Predictions of a model fitted to DFT for known or invented materials (not first-principles results).

compound, space group, case, method, remark, result
La2Y2O4TeBr2, "I4/mmm, no. 139", -, ML-HSE06, -, estimated band gap 2.71 eV
tetragonal InGaP2(100) [zincblende (110)] deposited on cubic K2SnCl6(110), -, -, ML-r²SCAN+rVV10 with HSE06 band edges, -, valence offset (film less substrate) 3.04 eV
Sr4Ca3La2Y3Rh3, "Pmm2, no. 25", -, ML-r2SCAN, -, shear modulus 12.4 GPa
amorphous lanthanum tantalum oxide (Ta/(La+Ta) = 0.17), -, -, ML-r²SCAN+rVV10, a learned potential made the glass, Young's modulus 82 GPa
Nb2FeSi2, "C2/m, no. 12", "Fe_Si + Si_Fe antisite pair, charge: 0", ML-r2SCAN, -, energy to exchange two nearby atoms 2.15 eV
cubic spinel ZnAl2S4(110)/orthorhombic CrB(111) stack, -, -, ML-r²SCAN+rVV10, this method failed a lab check, work of separation 1.26 J/m²
NiV2O6, Pmma, -, ML-r²SCAN+U, -, formation energy -2.06 eV per atom
In0.5Ga0.5Sb/Hg0.0625Zn0.125Cd0.8125Se on GaSb(001), -, -, ML-HSE06+SOC, this method failed a lab check, electron barrier from the first layer into the second -0.50 eV
SrCa2V2O8, "R-3, no. 148", "(0001) slab, from the bulk band edges", ML-r2SCAN, -, ionization potential 5.43 eV
Pd(111) in contact with Si3N4(10−10) (α-silicon nitride structure), -, -, ML-r²SCAN+rVV10 with HSE06 band edges, -, electron barrier 4.43 eV
Cr2(SO4)3, "R-3, no. 148", -, ML-r²SCAN+U and HSE06, -, static dielectric constant 6.37
CsRb2MgInH8, Fm-3m, -, ML-r2SCAN, -, mean electron effective mass 0.39 electron masses